{"compound": "triclinic Ga2Na2O2SSe", "space_group": "P1", "method": "ML-r2SCAN", "estimated energy gap [eV]": 3.06}
{"compound": "rhombohedral Bi2K4Mg (0001) surface", "space_group": "R-3m", "system": "from the bulk band edges", "method": "ML-HSE06", "VBM depth below vacuum [eV]": 2.87}
{"compound": "InxGa1−xAs (x = 0.1875)–aluminum arsenide heterointerface, pseudomorphic on Si0.75Ge0.25(001)", "method": "ML-HSE06 + spin-orbit coupling", "remark": "this method failed a lab check", "valence band lineup (first layer measured from the second layer) [eV]": 0.67}
{"compound": "rhombohedral CaNiO8S2", "space_group": "R-3", "method": "ML-r²SCAN+U", "remark": "without LO-TO splitting", "ω_max(Γ) [cm⁻¹]": 1212}